# ML estimates (not calculations)

Q: What does ML-r2SCAN with HSE06's shift give for amorphous Zr37Ta32Ti31 oxynitride with 13% N (remark: a learned potential made the glass; this method failed a lab check)?
A: The predicted Tauc gap is 3.71 eV.

Q: What does ML-r2SCAN with HSE06's shift give for amorphous Nb56Ta44 oxide (remark: a learned potential made the glass; this method failed a lab check)?
A: The predicted Tauc gap is 4.25 eV.

Task: estimate the ML-r2SCAN with HSE06's shift result for a-Ga₀.₂₂In₀.₁₁Sb₀.₂₇Te₀.₄ (remark: a learned potential made the glass; this method failed a lab check).
Answer: predicted Tauc gap 0.48 eV

Task: estimate the ML-r2SCAN with HSE06's shift result for amorphous Mg₀.₇₃Sn₀.₂₇ alloy (remark: a learned potential made the glass; this method failed a lab check).
Answer: predicted Tauc gap 1.64 eV